A fitted model's guesses for real and hypothetical materials (not calculations):

(101) Mg7Sn2Bi2 surface (No. 129), from the bulk band edges by ML-r²SCAN => VBM depth below vacuum 3.85 eV
Zn0.1875Cd0.125Mg0.6875S/ZnSe0.5Te0.5 interface, (110) orientation, at the in-plane lattice constant of GaAs0.6875P0.3125 by ML-HSE06 + SOC (remark: this method failed a lab check) => conduction band offset of ZnSe0.5Te0.5 with respect to Zn0.1875Cd0.125Mg0.6875S 0.07 eV
Cs2Ag2CaBr6 (No. 12) by ML-r²SCAN+rVV10 => electron effective mass m* 0.40 mₑ
Rb2NaNbS4 (No. 2) by ML-r²SCAN+rVV10 => effective mass (holes) 3.03 mₑ
Ni2Fe3Cr(AsO4)6 (No. 146) by ML-r²SCAN+U => electron effective mass m* 19.9 mₑ
CuZn(110) on a VSi2(0001) (C40 type) substrate by ML-r²SCAN+rVV10 (remark: this method failed a lab check) => work of separation W_sep 2.97 J/m²
(10-10) Ca3CoPPb4 surface (No. 157) by ML-r²SCAN => vacuum work function 3.26 eV
Y4Ag (I4/mmm) by ML-r²SCAN => Drude plasma energy ħΩ_p 2.45 eV
TlNb3O6(IO3)2 (No. 164) by ML-HSE06 => estimated energy band gap 3.07 eV
ScTi2Co3Ag3 (No. 6) by ML-r²SCAN => formation energy per atom -0.12 eV per atom
SrPdSi3 (I4mm) by ML-PBEsol + SOC => bulk resistivity at room temperature 21.7 μΩ·cm
(110) CaTaO2N surface (No. 26) by ML-r²SCAN+rVV10 => VBM depth below vacuum 5.47 eV
a-Si–La–Ti–O (19.3 at.% Si, 10.9 at.% La, 4.9 at.% Ti and 64.9 at.% O) by ML-r²SCAN+rVV10 (remark: a learned potential made the glass) => formation energy -3.29 eV per atom
Sc3RhGd3Si2 (No. 81), Gd–Rh exchange defect, charge: 0 by ML-r²SCAN => energy required to interchange two atoms on nearby lattice sites 3.02 eV
double perovskite Sr2NiUO6 by ML-r²SCAN+U+rVV10 => effective mass (holes) 2.42 mₑ
Na2Ca2Ga7P9 (No. 44) by ML-HSE06 => estimated energy band gap 1.27 eV
a-Hf–Lu–O–N (29.3 at.% Hf, 9.8 at.% Lu, 36.6 at.% O and 24.4 at.% N) by ML-r²SCAN+rVV10 (remark: a learned potential made the glass) => formation energy -2.91 eV per atom
film of VB on β-Ga2O3(-201) by ML-r²SCAN with HSE06 band edges (remark: this method failed a lab check) => Ec − EF at the interface -0.22 eV
a-Hf–Sr–Al–Ge–O (16.8 at.% Hf, 8.6 at.% Sr, 7.1 at.% Al, 4.9 at.% Ge and 62.6 at.% O) by ML-r²SCAN+rVV10 (remark: a learned potential made the glass) => tensile modulus 103 GPa
Ir (Fm-3m), dilute Y solute by ML-r²SCAN => heat of solution ΔH_sol from the pure element -0.72 eV
Ba2CuIrO6 (No. 12) by ML-r²SCAN+U => formation energy per atom -1.88 eV per atom
Sr3Zn3Fe8 (No. 71) by ML-r²SCAN => estimated energy band gap 0.00 eV
amorphous B0.7Y0.3O1.09N0.27 on GaN by ML-r²SCAN with hybrid band edges (remark: a learned potential made the glass; this method failed a lab check) => conduction band offset (barrier for electrons) 3.00 eV
(010) LiBeTiVN4 surface (No. 7) by ML-r²SCAN => VBM depth below vacuum 4.94 eV
a-Al–Ta–O–N (23.2 at.% Al, 12.5 at.% Ta, 60.4 at.% O and 3.9 at.% N) by ML-r²SCAN (remark: a learned potential made the glass) => formation energy -2.92 eV per atom
YGa3N4 (No. 8), N-on-Ga antisite defect by ML-r²SCAN with HSE06 band edges (remark: further charges may be stable) => E(−1/0) - E_VBM 2.12 eV
Ca2BeGe2O7 (No. 113) by ML-r²SCAN => effective mass (holes) 5.8 mₑ
cubic LuPd(110) deposited on hexagonal InN(11-20) by ML-r²SCAN+rVV10 (remark: this method failed a lab check) => work of separation W_sep 2.56 J/m²
BaTlSn2Hg2PS6 (P-1) by ML-r²SCAN+rVV10 => estimated energy band gap 1.93 eV
Ti2NiCu3Al2 (No. 224) by ML-r²SCAN => Drude plasma energy ħΩ_p 3.69 eV
Cu4InTe (No. 216) by ML-r²SCAN => bulk elastic modulus 96 GPa
(101) La4Sb3O4 surface (No. 139) by ML-r²SCAN+rVV10 => vacuum work function 3.44 eV